Estimates, from a fitted model

Table. ML-estimated band gap [eV].
Tb4Si2Se3O7 (I41/amd) is 3.06
Na2SrSnTe4 (#161) is 1.35
K2TeSe6Ge is 1.81
AlTiVO6 (#62) is 2.76
NaAgBi8Se13 is 0.60
LiLa(GeO3)2 is 5.21
Bi2Se2.8S0.2 is 0.51
HgS3 is 2.21
BaAl2SiS6 is 4.05
Tl0.95Na0.05B5O8 is 4.54
CuH4N2O8 is 3.35
Ba4NaB9TlBrO18F2 is 4.79
Al0.6Sc1.4Se3O12 is 5.00
LiNbN2 is 1.77
AgNaS4 is 2.19
Re0.005W0.995Se2 is 1.54
TlNbO3 is 2.74
B0.95Al0.05As is 1.82
Ba0.4K0.6Sc3AgS6 is 1.88
Ca2ScTa0.03Sb0.97O6 is 3.78
Na2SnF4I2 is 2.62
La0.04Sc0.006Sn0.95Bi0.034Te is 0.25
Ca0.89Fe0.11O is 3.62
LiAuCl4 is 2.27